Within ML-r²SCAN, Li₂GeZrO₂N₂ [P4/mmm] is found to have an energy offset between the first and second valence bands of 0.214 eV.

Ta₂Sc₅GeS₁₄ [Pnma] was studied in ML-r2SCAN+rVV10, where its ⟨ωph⟩ equals 225 1/cm.